Estimates, from a fitted model

Table. ML-estimated elastic constant C11 [GPa].
Ba0.5Fe0.5O [Fm-3m]: 152
Ba2ZnAg1.86Se0.4S1.6O2: 124
Re0.94Cr0.06: 568
Na2SeF6: 41.3
strontium chlorate (Sr(ClO3)2): 42.9
Fe0.02Ni0.98: 255
lithium aluminum disulfide (LiAlS2): 71
GdSi10Nb2 [I4/mmm]: 256
SWCd: 175
SnNi2: 218
Ga0.1B0.9N: 468
Cu2LaBaO3: 135
HfB4Pd3: 345
Rh0.9Lu0.1: 354
Ca2.99Al0.04Zn0.01Fe1.96Si3O12: 286
Mo3Sb6.44Te0.56: 185